monoclinic HgMg$_2$Se$_3$ (Cc, no. 9); ML-r²SCAN and r²SCAN+rVV10; low-frequency dielectric constant 10.0
double perovskite InBa$_2$SbO$_6$; ML-r²SCAN+U and HSE06; low-frequency dielectric constant 17.5
Lu6IrS3O9 (Pmn21); ML-r²SCAN and HSE06; low-frequency dielectric constant 16.9
orthorhombic ZrSr$_3$F$_{10}$ (Cmcm, no. 63); ML-r²SCAN; low-frequency dielectric constant 10.0
C9H13CuIN9S3 (P-1); ML-r²SCAN and r²SCAN+rVV10; low-frequency dielectric constant 4.76
rhombohedral La$_3$GaO$_6$ (R$\bar{3}$, no. 148); ML-r²SCAN; low-frequency dielectric constant 18.8
triclinic MnFe$_6$P$_8$O$_{32}$ (P1, no. 1); ML-r²SCAN+U and HSE06; low-frequency dielectric constant 9.3
tetragonal ordered Na$_2$Se$_{0.8}$S$_{0.2}$ (I4/m, no. 87); ML-r²SCAN+rVV10; low-frequency dielectric constant 6.7
triclinic Fe$_3$Ca$_2$As$_9$O$_{28}$ (P$\bar{1}$, no. 2); ML-r²SCAN+U and HSE06; low-frequency dielectric constant 11.2
cubic Rh$_2$ZnSe$_4$ (Fd$\bar{3}$m, no. 227); ML-r²SCAN; low-frequency dielectric constant 15.2
monoclinic CaBa$_4$Ge$_2$N$_6$ (P2$_1$/c, no. 14); ML-r²SCAN; low-frequency dielectric constant 23.9
C8H8O2 (P-1); ML-r²SCAN; low-frequency dielectric constant 4.02
Li4CuNi3(VO4)4 (Pm); ML-r²SCAN+U, with HSE06's ε∞; low-frequency dielectric constant 11.4
monoclinic V$_2$NiSr$_2$O$_8$ (P2$_1$/c, no. 14); ML-r²SCAN; low-frequency dielectric constant 10.8
monoclinic NiCaF$_5$ (C2/c, no. 15); ML-r²SCAN+U and HSE06; low-frequency dielectric constant 5.73
tetragonal ZnCd$_2$CaTe$_4$ (I$\bar{4}$, no. 82); ML-r²SCAN and r²SCAN+rVV10; low-frequency dielectric constant 9.5
monoclinic ordered Ba$_{0.8}$Sr$_{0.2}$HfO$_3$ (C2, no. 5); ML-r²SCAN; low-frequency dielectric constant 41.9
rhombohedral KSb$_3$O$_4$Br$_2$ (R$\bar{3}$m, no. 166); ML-HSE06; low-frequency dielectric constant 21.2
triclinic Na$_2$VO$_6$As (P$\bar{1}$, no. 2); ML-r²SCAN; low-frequency dielectric constant 9.0
monoclinic HfCaGeO$_5$ (C2/c, no. 15); ML-r²SCAN; low-frequency dielectric constant 22.1
cubic MoVLi$_2$CsO$_7$ (F$\bar{4}$3m, no. 216); ML-r²SCAN; low-frequency dielectric constant 6.08
cubic ordered SrHf$_{0.375}$Zr$_{0.625}$O$_3$ (Pm$\bar{3}$m, no. 221); ML-r²SCAN; low-frequency dielectric constant 60.2
Ba2Mg2As2Se (P4bm); ML-r²SCAN+rVV10; low-frequency dielectric constant 15.1
triclinic C$_7$H$_{14}$ClN$_{10}$O$_6$Pr (P$\bar{1}$, no. 2); ML-r²SCAN+rVV10 and HSE06; low-frequency dielectric constant 5.03